formula, symmetry, case, method, remark, result
a-TaAlOx (Ta:Al = 96:4), -, -, ML-r2SCAN, a learned potential made the glass, static relative permittivity ε_r 18.3
BeTe(110) deposited on SiO2(001) (I-42d), -, -, ML-r²SCAN+rVV10 with HSE06 band edges, -, VBM of the film relative to the substrate 4.11 eV
DyPS4, I41/acd, Mg on Dy's site, ML-HSE06, further charges may be stable; 4f levels left out, trap level E_t − E_v (0/1−) 0.64 eV
"a-Ge-Sc-Y-O-N (cation ratio Ge:Sc:Y = 36:34:30, N/(N+O) = 0.2)", -, -, ML-r2SCAN, a learned potential made the glass, formation energy per atom (ΔE_f) -2.71 eV atom⁻¹
GaAgO2, "R-3m, rhombohedral", -, ML-r2SCAN, -, CBM effective mass 0.36 m₀
Rb8Si7GeBi8Te32(10-10) surface, "P63/mmc, hexagonal", -, ML-r2SCAN, -, IP 4.62 eV
Nb4LiKP2S20, "P1, triclinic", -, ML-HSEsol, -, static k value 7.8
Cs2BrF7, "C2/c, monoclinic", -, ML-r2SCAN, -, CBM effective mass 13.0 m₀
In5AgSb4S4, "P-1, triclinic", -, ML-r2SCAN, -, high-frequency dielectric constant ε_∞ (r2SCAN) 11.9
amorphous S22Si14Ge11Ga19Se34, -, -, an ML model of a learned potential, -, ρ 3.67 g/cm^3
WSe2(0001) deposited on CaAgAs(10-10), -, -, ML-r²SCAN+rVV10 with HSE06 band edges, -, VBM of the film relative to the substrate -1.33 eV
CaB2H8, Fddd, (111) surface, ML-r2SCAN, -, IP 7.63 eV